Crystal  Space group  Method  Optical reflectivity R at 450 nm [%]
Nd$_{11}$Dy$_{21}$As$_{18}$Se$_{24}$  I4mm, tetragonal  ML-r2SCAN+rVV10  33.8
CaRh$_{2}$Al$_{5}$  Immm, orthorhombic  ML-r2SCAN  50.0
Ni$_{7}$Pd$_{2}$  P$\bar{3}$1m, trigonal  ML-r2SCAN  66.5
Sc$_{8}$Co$_{2}$Al  C2/m, monoclinic  ML-r2SCAN  51.1
ZrFe$_{4}$Li  F$\bar{4}$3m, cubic  ML-r2SCAN  52.0
Sc$_{4}$Pt$_{7}$P$_{6}$  Im$\bar{3}$m, cubic  ML-r2SCAN  46.3
Au2KTe3  Cmcm  ML-r2SCAN+rVV10  34.8
Ag6Pt5Sb  Immm  ML-r2SCAN  53.6
ScAl$_{5}$Sn$_{4}$  P4/mmm, tetragonal  ML-r2SCAN  76.2
Sr$_{2}$RhAgIn$_{4}$  Amm2, orthorhombic  ML-r2SCAN  53.4
Nb$_{21}$PPt$_{4}$C$_{2}$S$_{7}$  P1, triclinic  ML-r2SCAN  52.7
BaAu$_{2}$SnAs  P4/nmm, tetragonal  ML-r2SCAN  46.5
SbSn5  Cmmm  ML-r2SCAN  86.1
BaLaCu$_{4}$  P6/mmm, hexagonal  ML-r2SCAN  45.0
Cr$_{4}$Ni$_{2}$InGe$_{4}$  C2/m, monoclinic  ML-r2SCAN  49.0
Zr$_{2}$Pt$_{2}$Au  P4/mbm, tetragonal  ML-r2SCAN  45.5